ML estimates for real and hypothetical materials (not calculations):

Q: What does ML-r²SCAN+rVV10 with HSE06 band edges give for MgRh2O4 (111) on 4H SiC (10-10)?
A: The valence offset (film less substrate) is -1.00 eV.

Q: What does ML-r²SCAN+rVV10 with HSE06 band edges give for Be2C (111) on AlAs (111)A?
A: The valence offset (film less substrate) is 0.30 eV.